Surrogate-model predictions

* 4H-silicon carbide (#186), diffusion of Si-site Y via Si vacancies, charge state -2: ML-estimated HSE06 hybrid DFT migration barrier 3.83 eV